# A fitted model's guesses for possibly hypothetical materials

ML-r²SCAN predicts that Na3AuSi4 [Pmmn] has a hole effective mass of 0.4 m_0.